Compound  Symmetry  System  Functional  Result
PbRhSr (401)  C2/m  -  ML-RPBE  adsorption energy of OOH by RPBE 2.22 eV
AlTeY<sub>3</sub> (101)  C2/m  -  ML-RPBE  adsorption energy of O by RPBE -3.16 eV
Sc5PtAg4  Cmmm  (010) surface  ML-RPBE  adsorption energy of H by RPBE -0.55 eV
Tl2Al3As5  Pmn21  (110) surface  an ML model of the study of adsorption in HSE06+D4 (starting from r2SCAN+rVV10's structures)  adsorption energy of O by HSE06+D4 -0.07 eV
Hf5Al3N  P63/mcm  (11-22) surface  ML-r²SCAN  adsorption energy of F by r2SCAN -2.88 eV
HfSnZr<sub>2</sub> (112)  I4/mmm  -  ML-RPBE  adsorption energy of H by RPBE -1.10 eV
Mg2IrPd  P4/mmm  (001) surface  ML-r²SCAN  adsorption energy of O by r2SCAN -0.64 eV
Al<sub>2</sub>C<sub>3</sub>Ti<sub>5</sub> (01-18)  R-3m  -  ML-r²SCAN  adsorption energy of F by r2SCAN -2.76 eV
Ag<sub>2</sub>AlGaSc<sub>4</sub> (112)  P4/mmm  -  ML-RPBE  adsorption energy of H by RPBE -0.81 eV
As<sub>2</sub>GaLiS<sub>2</sub>Sr<sub>3</sub> (001)  P2/m  -  ML-RPBE  adsorption energy of N by RPBE 1.55 eV
PbCaO2  R-3m  (11-20) surface  ML-r²SCAN  adsorption energy of H2O by r2SCAN -0.75 eV
InS<sub>4</sub>Ta<sub>2</sub> (0001)  R-3m  -  ML-RPBE  adsorption energy of H by RPBE 0.45 eV
Bi<sub>2</sub>Pt<sub>3</sub>Sn<sub>2</sub> (110)  I-42m  -  ML-RPBE  adsorption energy of OH by RPBE 0.30 eV
Mg2YCr3S8  Cc  (010) surface  ML-RPBE  adsorption energy of OH by RPBE -0.31 eV
BaPa6O16  Amm2  (010) surface  an ML model of the study of adsorption in HSE06 (starting from r2SCAN's structures)  adsorption energy of F by HSE06 0.87 eV
CeIn<sub>2</sub>Pd<sub>5</sub> (213)  I4/mmm  -  ML-r²SCAN  adsorption energy of CH3 by r2SCAN 0.39 eV
Zr6PtPb2  P-62m  (10-10) surface  ML-RPBE  adsorption energy of H by RPBE -1.12 eV
Cu3MgN2  P63/mmc  (10-10) surface  ML-RPBE  adsorption energy of O by RPBE 1.03 eV
MgTa4P5  I4/m  (001) surface  an ML model of the study of adsorption in HSE06 (starting from r2SCAN's structures)  adsorption energy of H by HSE06 -0.18 eV
Al<sub>4</sub>LaPt (001)  Cmcm  -  ML-r²SCAN  adsorption energy of OOH by r2SCAN 1.81 eV
MnPd<sub>5</sub> (131)  Cmmm  -  ML-r²SCAN  adsorption energy of OOH by r2SCAN 3.47 eV
In<sub>5</sub>PZn (001)  P4/mmm  -  an ML model of the study of adsorption in HSE06 (starting from r2SCAN's structures)  adsorption energy of O by HSE06 0.68 eV
MgKSb  F-43m  (100) surface  an ML model of the study of adsorption in HSE06 (starting from r2SCAN's structures)  adsorption energy of H by HSE06 0.79 eV
C<sub>9</sub>Ce<sub>12</sub>N<sub>11</sub>Nb<sub>6</sub> (001)  P4mm  -  an ML model of the study of adsorption in HSE06 (starting from r2SCAN's structures)  adsorption energy of H by HSE06 -0.20 eV
Na<sub>10</sub>S<sub>16</sub>SbTaW<sub>2</sub> (102)  I-4  -  an ML model of the study of adsorption in HSE06+D4 (starting from r2SCAN+rVV10's structures)  adsorption energy of O by HSE06+D4 1.40 eV
CaCu<sub>6</sub>Ge<sub>2</sub> (210)  P4/mmm  -  ML-RPBE  adsorption energy of H by RPBE -0.08 eV
Zr2In2Si6Mo3Pd2  Cmcm  (010) surface  an ML model of the study of adsorption in HSE06 (starting from r2SCAN's structures)  adsorption energy of COOH by HSE06 -0.47 eV
AgLiMn<sub>2</sub>O<sub>8</sub>Sm<sub>2</sub> (11-20)  R-3m  -  ML-RPBE  adsorption energy of OH by RPBE 0.24 eV
AgAlTe<sub>2</sub> (110)  I-42d  -  an ML model of the study of adsorption in HSE06 (starting from r2SCAN+rVV10's structures)  adsorption energy of O by HSE06 0.73 eV
BiPtY (100)  F-43m  -  ML-r²SCAN  adsorption energy of OOH by r2SCAN 2.39 eV
C<sub>2</sub>Nb<sub>3</sub> (31-1)  C2/m  -  ML-RPBE  adsorption energy of N by RPBE -2.64 eV
Cr<sub>2</sub>MgSe<sub>4</sub> (311)  Fd-3m  -  an ML model of the study of adsorption in HSE06 (starting from r2SCAN+rVV10's structures)  adsorption energy of CO by HSE06 -0.71 eV